# Surrogate-model predictions for known or invented materials (not first-principles results)

With ML-DFT (r2SCAN), we obtain for the (0001) surface of Sr3(BO3)P (space group P63/mmc) (from the bulk band edges) an IP of 5.40 eV.

Calculations on monoclinic ordered K2.5Li2.5PuO6 (space group Cc, No. 9) with ML-r2SCAN+U yield an average electron effective mass of 20.1 m0.

With ML-DFT (r2SCAN), we obtain for hexagonal Ca4OBr6 (space group P63mc, No. 186) an ε_s of 9.5.

With ML-RPBE, we obtain for the (0001) surface plane of trigonal PtNb43Mn7C22 (space group P3m1, No. 156) a DFT-RPBE adsorption energy E_ads of Cl of -2.06 eV.

With ML-r2SCAN+rVV10, we obtain for Zn3S4 (space group P-43m) a predicted electronic band gap of 0.52 eV.

Calculations on Sc2O3–Al2O3–La2O3 glass (49 mol% Sc2O3, 36 mol% Al2O3, 15 mol% La2O3) with ML-r2SCAN with HSE06's shift (remark: a learned potential made the glass; this method failed a lab check) yield a predicted Tauc-plot optical bandgap of 5.66 eV.

With ML-r2SCAN, quasi-harmonic to first order, we obtain for monoclinic TbLiP4O12 (space group C2/c, No. 15) an α_V/3 at 300 K (r2SCAN) of 7.9 10⁻⁶/K.

Calculations on orthorhombic Ir7PaSc7Li3Se25 (space group Cmmm, No. 65) with ML-hybrid DFT (HSE06) yield an ε_s of 16.8.

Calculations on Dy2ZnGa2O7 (space group Pnnm) with ML-DFT (r2SCAN) yield an ε_s of 14.0.

Calculations on the H-terminated diamond (111)/Zr2Si interface with ML-DFT (r2SCAN) yield an interfacial energy per unit area (γ_int) of 1.03 J/m^2.

Calculations on orthorhombic MgNaBrCl2 (space group Pnma, No. 62) with ML-hybrid DFT (HSE06) yield a predicted electronic band gap of 5.79 eV.

Calculations on HfAl3 on β-Ga2O3(-201) with ML-r2SCAN with HSE06 band edges (remark: this method failed a lab check) yield a φ_Bn of -0.37 eV.

Calculations on thallium on the lead site in orthorhombic PbO (space group Pbcm, No. 57) with ML-r2SCAN+rVV10 with HSE06 band edges (remark: further charges may be stable) yield an E(0/-) - E_VBM of 0.88 eV.

Calculations on the (110) surface of YNiGa2Al2 (space group Cmcm) with ML-DFT (r2SCAN) yield a work function of 3.96 eV.

Calculations on the InAlAs2 (110)/V2C interface with ML-DFT (r2SCAN) yield an interfacial energy per unit area (γ_int) of 1.58 J/m^2.

Calculations on the InAsSb (Sb content 18.75%)/In0.1875Al0.6875Ga0.125As0.125Sb0.875 interface (substrate: GaSb(001)) with ML-HSE06 + spin-orbit coupling (remark: this method failed a lab check) yield a valence-band edge of the first layer above that of the second layer of -0.09 eV.

With ML-DFT (r2SCAN), we obtain for a crystalline Ti3Mg gate on a-HfO2, with 4.5 interfacial O atoms per nm² (remark: a learned potential made the glass) a W_sep (unrelaxed) of 3.73 J/m^2.

Calculations on tetragonal BeMg4Se5 (space group I-4, No. 82) with ML-r2SCAN and r2SCAN+rVV10 yield an optical permittivity ε_opt of 4.53.

With ML-hybrid DFT (HSE06), we obtain for monoclinic HfC3O8 (space group P2, No. 3) an ε_s of 7.1.

Calculations on La2O3–Al2O3–SiO2 glass (46.2 mol% La2O3, 24.8 mol% Al2O3, 29.1 mol% SiO2) with ML-DFT (r2SCAN) (remark: a learned potential made the glass) yield a predicted electronic gap counting tail states of 4.25 eV.

Calculations on the MoCu2Se4 bilayer with ML-r2SCAN+rVV10 (remark: this method failed a lab check) yield a work of adhesion (W_ad) of 0.316 J/m^2.

With ML-DFT (r2SCAN), we obtain for monoclinic Sn2AgSc (space group Cm, No. 8) a G-modulus of 26.6 GPa.

With ML-DD-RSH-CAM, we obtain for triclinic Sn6TiF16 (space group P-1, No. 2) a predicted electronic band gap of 5.40 eV.

Calculations on monolayer MoSi2N4 on TaN(100) with ML-r2SCAN+rVV10 with HSE06 band edges (remark: this method failed a lab check) yield a φ_Bn of -0.15 eV.